| formula | method | remark | gate electrode EWF [eV] |
|---|---|---|---|
| Mo₃Ti/amorphous hafnium oxide interface | ML-r²SCAN | a learned potential made the glass; this method failed a lab check | 3.78 |
| largely disordered Ta₃Ca/amorphous hafnium silicate interface, with 4.5 interfacial O atoms per nm² | ML-r²SCAN | a learned potential made the glass; this method failed a lab check | 3.78 |
| crystalline Zr₃Mg/amorphous hafnium oxide interface | ML-r²SCAN | a learned potential made the glass; this method failed a lab check | 3.53 |
| crystalline Ru₃Tc/amorphous zirconia interface | ML-r²SCAN | a learned potential made the glass; this method failed a lab check | 4.41 |
| WMn/amorphous zirconia interface | ML-r²SCAN | a learned potential made the glass; this method failed a lab check | 4.12 |
| crystalline HfNbC₂/amorphous hafnium oxide interface | ML-r²SCAN | a learned potential made the glass; this method failed a lab check | 4.02 |
| Mo₃Re/amorphous silica interface | ML-r²SCAN | a learned potential made the glass; this method failed a lab check | 4.01 |
| Ni₃Zr/amorphous zirconia interface, with 4.5 interfacial O atoms per nm² | ML-r²SCAN | a learned potential made the glass; this method failed a lab check | 4.05 |
| NbHf/amorphous zirconia interface | ML-r²SCAN | a learned potential made the glass; this method failed a lab check | 3.78 |
| Pd3Be on amorphous SiO2 | ML-r²SCAN | a learned potential made the glass; this method failed a lab check | 4.62 |
| crystalline Ir₃TiN₄/amorphous zirconia interface | ML-r²SCAN | a learned potential made the glass; this method failed a lab check | 4.28 |
| Ir₃Zr/amorphous alumina interface | ML-r²SCAN | a learned potential made the glass; this method failed a lab check | 4.44 |
| ScHf/amorphous zirconia interface | ML-r²SCAN | a learned potential made the glass; this method failed a lab check | 3.63 |
| crystalline Mo₃NbC₄/amorphous zirconia interface, with 4.5 interfacial O atoms per nm² | ML-r²SCAN | a learned potential made the glass; this method failed a lab check | 4.14 |
| Be₃Zn/amorphous hafnium oxide interface | ML-r²SCAN | a learned potential made the glass; this method failed a lab check | 3.47 |
| HfTi/amorphous alumina interface, with 4.5 interfacial O atoms per nm² | ML-r²SCAN | a learned potential made the glass; this method failed a lab check | 3.62 |